Calculated results with some random noise added

crystal & symmetry & system & functional & remark & result \\
\hline
α-Al2O3 & R-3c & Mg on Al's site & approximate hybrid DFT (HSE06) & - & transition level above valence band (0/-1) 0.3 eV \\
monoclinic HfO$_{2}$ & - & defect pair of substitutional Sr on the Hf site and Cu at an interstitial site & approximate hybrid DFT (HSE06) & - & transition level above valence band (+1/0) 1.12 eV \\
ordered crystalline ZnGaInO$_{4}$ & - & diffusion of interstitial Mn, 3+ charge state, unpaired electrons: 4 & approximate DFT (r2SCAN) & In r2SCAN a form with the displaced host atom further from the guest, or the host further rearranged, lies up to 0.1 eV below the lowest compact form & migration barrier (along [0 1 0]) 0.52 eV \\
4H-SiC & P63mc & Al on Si's site next to Al on Si's site & approximate hybrid DFT (HSE06) & - & binding energy (positive if they attract) (Al_Si(-1) + Al_Si(0) → Al_Si–Al_Si(-1)) 0.12 eV \\
rhombohedral YOF & - & diffusion of interstitial Pt, neutral charge state & approximate DFT (r2SCAN) & - & migration barrier (within the (0 0 1) plane) 1.52 eV \\
zircon-type HfSiO$_{4}$ & - & defect pair of substitutional N on the O site and a vacancy on the O sublattice & approximate hybrid DFT (HSE06) & - & binding energy (positive if they attract) (N_O(0) + v_O(+2) → N_O–v_O(+2)) 0.38 eV \\
diamond (C) & - & defect pair of a substitutional Be atom and a substitutional P atom & approximate hybrid DFT (HSE06) & - & binding energy (positive if they attract) (Fermi level at mid-gap) 2.54 eV \\
diamond cubic Si & Fd-3m & As on Si's site next to interstitial Cl & approximate hybrid DFT (HSE06) & - & binding energy (positive if they attract) (As_Si(+1) + Cl_i(0) + e⁻ → As_Si–Cl_i(0)) 0.82 eV \\
monoclinic ZrO2 & P21/c & vacancy of O next to a vacancy of O & approximate hybrid DFT (HSE06) & - & transition level below conduction band (+4/+3) 2.22 eV \\
gallium nitride (GaN) & - & defect pair of substitutional Li on the Ga site and substitutional Li on the Ga site & approximate hybrid DFT (HSE06) & the host may rearrange around Li_Ga–Li_Ga(-1) & transition level above valence band (-1/-3) 1.75 eV \\
WC-type TaN & - & diffusion of interstitial C & approximate DFT (r2SCAN) & - & migration barrier (in all three dimensions) 2.88 eV \\
HfZrO4 & Pc & vacancy of O next to a vacancy of Zr, an ordered alloy & approximate hybrid DFT (HSE06) & - & transition level below conduction band (-2/-3) 0.19 eV \\
zinc-blende GaAs & F-43m & C on As's site next to a vacancy of Ga & approximate hybrid DFT (HSE06) & C_As–v_Ga(0) can rearrange into a lower defect; the host may rearrange around C_As–v_Ga(0); C_As–v_Ga can rearrange into a lower defect & transition level above valence band (0/-1) 0.16 eV \\
β-Ga$_{2}$O$_{3}$ & C2/m & defect pair of substitutional C on the O site and H at an interstitial site & approximate hybrid DFT (HSE06) & - & binding energy (positive if they attract) (between neutral defects) 1.15 eV \\
indium phosphide (InP) & - & defect pair of substitutional N on the P site and a vacancy on the In sublattice & approximate hybrid DFT (HSE06) & N_P–v_In can rearrange into a lower defect & transition level above valence band (-2/-3) 0.78 eV \\
bixbyite In2O3 & Ia-3 & Ge on In's site next to Si on In's site & approximate hybrid DFT (HSE06) & - & binding energy (positive if they attract) (Ge_In(+1) + Si_In(+1) → Ge_In–Si_In(+2)) 0.18 eV \\
tetragonal TiSrO$_{3}$ & - & defect pair of substitutional Mg on the Ti site and substitutional Nb on the Ti site & approximate hybrid DFT (HSE06) & sensitive to the host's soft mode; the perfect host can distort, which the reference lacks; the host may rearrange around Mg_Ti–Nb_Ti(+1); the host may rearrange around Mg_Ti(0) & binding energy (positive if they attract) (Mg_Ti(0) + Nb_Ti(+1) → Mg_Ti–Nb_Ti(+1)) 0.03 eV \\
CaF2 & Fm-3m & La on Ca's site next to Y on Ca's site & approximate hybrid DFT (HSE06) & - & transition level above valence band (+2/+1) 7.31 eV \\
zinc selenide (ZnSe) & - & diffusion of the $\mathrm{Cl_{Se}}$-$\mathrm{V_{Se}}$ complex, 3+ charge state & approximate DFT (r2SCAN) & The guest and the vacancy have formal charges of one sign, so they may repel, and be kept together only by the definition & migration barrier (in all three dimensions) 1.72 eV \\
cubic Y$_{2}$O$_{3}$ & Ia$\bar{3}$ & defect pair of substitutional Al on the Y site and an O interstitial & approximate hybrid DFT (HSE06) & - & binding energy (positive if they attract) (Fermi level at mid-gap) 0.25 eV \\
alpha-quartz SiO2 & P3221 & Hf on Si's site next to N on O's site & approximate hybrid DFT (HSE06) & Hf_Si–N_O(+3) may not be converged & binding energy (positive if they attract) (Hf_Si(0) + N_O(+1) + 2 h⁺ → Hf_Si–N_O(+3)) 1.73 eV \\
h-BN & - & defect pair of substitutional Al on the B site and substitutional O on the N site & approximate hybrid DFT (HSE06) & - & transition level below conduction band (0/-1) 1.6 eV \\
zinc oxide (ZnO) & - & defect pair of substitutional Cu on the Zn site and substitutional Sn on the Zn site & approximate hybrid DFT (HSE06) & - & binding energy (positive if they attract) (Cu_Zn(0) + Sn_Zn(+2) → Cu_Zn–Sn_Zn(+2)) 0.06 eV \\
TiSi2 & Fddd & He migration by the interstitial mechanism, C54 & approximate DFT (r2SCAN) & - & migration barrier (in all three dimensions) 0.44 eV \\